# Output of a DFT surrogate for known or invented materials (not calculations)

Formula & Theory & Remark & Rigid work of separation [J m-2] \\
\hline
MnMo/a-Al$_{2}$O$_{3}$ gate stack & ML-DFT (r2SCAN) & a learned potential made the glass & 2.4 \\
crystalline Mo$_{3}$AlN$_{4}$/a-HfO$_{2}$ gate stack, interfacial oxygen 2 nm⁻² & ML-DFT (r2SCAN) & a learned potential made the glass & 3.5 \\